Machine-learning estimates for possibly hypothetical materials (not calculations):

Calculations on BaMg₁₂ (I4/mmm) with ML-r2SCAN meta-GGA yield a shear elastic modulus of 25 GPa.